Estimates for ideal, clean interfaces

Calculations on I222 Ag2BaSnS4(001) on R-3c MgCO3(10-14) with estimated r2SCAN+rVV10 yield a W_sep of 0.3 J/m².